Crystal	Theory	Remark	Predicted Tauc gap [eV]
glassy Se-Sb-Ge (18 at.% Sb and 4 at.% Ge, balance Se)	ML-r²SCAN with HSE06's shift	a learned potential made the glass; this method failed a lab check	1.30
glassy Zr-Nb-O (cation ratio Zr:Nb = 54:46)	ML-r²SCAN with HSE06's shift	a learned potential made the glass; this method failed a lab check	4.33
amorphous Zr53Y27Ti20 oxide	ML-r²SCAN with HSE06's shift	a learned potential made the glass; this method failed a lab check	4.49
amorphous Si68Ca18B14 oxynitride with 34% N	ML-r²SCAN with HSE06's shift	a learned potential made the glass; this method failed a lab check	5.41
glassy La33Al9.9O42.9N14.3	ML-r²SCAN with HSE06's shift	a learned potential made the glass; this method failed a lab check	3.28
amorphous N43Zr31K16Ga10 oxide	ML-r²SCAN with HSE06's shift	a learned potential made the glass; this method failed a lab check	4.37
glassy Al-Y-Ti-O (cation ratio Al:Y:Ti = 72:16:12)	ML-r²SCAN with HSE06's shift	a learned potential made the glass; this method failed a lab check	4.47
glassy Te-As-Sb (31 at.% As and 9 at.% Sb, balance Te)	ML-r²SCAN with HSE06's shift	a learned potential made the glass; this method failed a lab check	0.64